Compound  Space group  System  Theory  Ionization energy [eV]
scandium chromite  R-3, #148  (2-1-13) face  ML-r²SCAN  4.8